Estimated by a model fitted to DFT

crystal & space group & case & method & result \\
\hline
ceria (CeO2) & Fm-3m & first-neighbour pair formed by Y on the Ce sublattice and a single Li interstitial & ML-HSE06 & binding energy (positive if they attract) (Y_Ce(-1) + Li_i(+1) → Y_Ce–Li_i(0)) 0.43 eV \\
zincite (ZnO) & - & N-on-O substitution directly beside one N atom in an interstitial position & surrogate HSE06 & pair binding energy (N_O(0) + N_i(0) → N_O–N_i(0)) 1.48 eV \\
rutile SnO2 & - & Cu atom occupying a Sn site paired with a vacant Sn site & ML-predicted HSE06 & charge-neutral pair binding energy 1.96 eV \\
monoclinic HfO2 & - & Be occupying one Hf site and Ti substituting for Hf side by side & ML-estimated HSE06 & equilibrium binding energy at mid-gap 0.32 eV \\
α-GaN & - & nearest-neighbour configuration of one As atom in place of a host Ga atom and a vacancy on the Ga sublattice & surrogate HSE06 & binding energy in the neutral charge state 4.26 eV \\
theta-Al2O3 & - & Cu_i defect directly beside one Ga atom in place of a host Al atom & ML-HSE06 & binding energy (positive if they attract) (Ga_Al(0) + Cu_i(+2) → Ga_Al–Cu_i(+2)) 0 eV \\
α-quartz SiO2 & - & As occupying one Si site and one K atom in an interstitial position side by side & ML-estimated HSE06 & binding energy for As_Si(-1) + K_i(-1) → As_Si–K_i(-2) 0.68 eV \\
zinc-blende CdTe & - & gallium on the tellurium site paired with selenium at a tellurium site & ML-predicted HSE06 & fixed-charge binding energy (q = +1) 0.2 eV \\
cubic ZnSe & - & tungsten substituting for zinc beside substitutional boron on the zinc sublattice & surrogate HSE06 & binding energy with pair and constituents neutral 0.7 eV \\
cubic GaAs & - & potassium substituting for gallium paired with an extra, interstitial oxygen atom & ML-HSE06 & complex binding energy for total charge -2 0.3 eV \\
diamond-cubic Ge & Fd-3m & F interstitial adjacent to Mo on the Ge sublattice & ML-HSE06 & binding energy (Fermi level at the conduction band's bottom) 0.37 eV \\
zinc-blende InP & - & interstitial fluorine beside interstitial chromium & ML-HSE06 & binding energy (positive if they attract) (Cr_i(+2) + F_i(-1) → Cr_i–F_i(+1)) 0.97 eV \\
2H-AlN & - & substitutional Si on the Al site and In on the Al sublattice side by side & estimated HSE06 & binding energy (attraction positive) for In_Al(0) + Si_Al(+1) → In_Al–Si_Al(+1) 0.07 eV \\
c-In2O3 & - & nearest-neighbor pair of substitutional La on the In sublattice and Al in place of one In atom & ML-predicted HSE06 & binding energy (attraction positive) for Al_In(0) + La_In(0) → Al_In–La_In(0) 0.16 eV \\
zinc-blende SiGe & F-43m & magnesium atom occupying a germanium site next to oxygen replacing a silicon atom, an ordered alloy & ML-HSE06 & binding energy (attraction positive) for Mg_Ge(-2) + O_Si(+2) → Mg_Ge–O_Si(0) 2.7 eV \\
orthorhombic Si2N2O & - & O vacancy paired with an extra, interstitial Co atom & ML-estimated HSE06 & binding energy (positive if they attract) (v_O(-1) + Co_i(-1) → v_O–Co_i(-2)) 1.52 eV \\
tetragonal SrTiO3 & I4/mcm & B_Sr-In_Sr complex & surrogate HSE06 & charge-neutral pair binding energy 0.37 eV \\
beta-Ga2O3 & C2/m & Fe_Ga-Sr_Ga complex & surrogate HSE06 & reaction energy gain for Fe_Ga(0) + Sr_Ga(-1) → Fe_Ga–Sr_Ga(-1) 0.07 eV \\
silicon & - & interstitial Fe and Pd at a site normally held by Si on neighbouring sites & ML-predicted HSE06 & neutral complex dissociation energy 0.98 eV \\
crystalline InGaZnO4, with Ga and Zn ordered in rows & - & P on In's site next to a vacancy of Zn & estimated HSE06 & energy lowering upon pairing, P_In(+2) + v_Zn(0) → P_In–v_Zn(+2) 0.6 eV \\
rutile GeO2 & - & As_Ge-Hf_Ge pair & ML-HSE06 & neutral-state association energy 0.12 eV \\
tungstenite (WS2) & P63/mmc & nearest-neighbour configuration of a single As atom replacing W and O on the S sublattice & estimated HSE06 & binding energy for As_W(-1) + O_S(0) → As_W–O_S(-1) 0.13 eV \\
A-La2O3 & - & Cu_La-Si_La complex & ML-predicted HSE06 & energy lowering upon pairing, Cu_La(+1) + Si_La(+1) → Cu_La–Si_La(+2) 0.53 eV \\
4H-SiC & P63mc & Au at a C site next to substitutional Na on the C sublattice & surrogate HSE06 & fixed-charge binding energy (q = 0) 2.08 eV \\